Surrogate-model predictions for possibly hypothetical materials.

Sr2GeSe4 (space group Ama2, no. 40)
functional: ML-r2SCAN+rVV10
distance to the next conduction band: 0.6 eV

CsScO2 (space group R-3m)
functional: ML-r2SCAN
distance to the next conduction band: 2.0 eV

CeThN2Po (space group I4mm, no. 107)
functional: ML-r2SCAN
distance to the next conduction band: 0.1 eV

RbMgF3 (space group Pm-3m)
functional: ML-r2SCAN
distance to the next conduction band: 2.6 eV